Estimated by a model fitted to DFT

Pnma LaRhO3 (110)/Pmc21 AlGaN2 (100) [wurtzite (11-20)] junction | estimated r2SCAN+rVV10 | work of separation 2.13 J m-2
R-3 ZnGeO3 (0001)/R-3c InF3 (0001) junction | estimated r2SCAN+rVV10 | work of separation 0.84 J m-2